FeAlCrF6 [Amm2, no. 38] was studied in ML-r²SCAN+U, where its predicted ∂E_g/∂(ln V) equals 1.02 eV. Within ML-r²SCAN+rVV10, Im-3m Li(100) on R-3m Sb2Te3(0001) is found to have a minimum interfacial distance of 2.63 Å.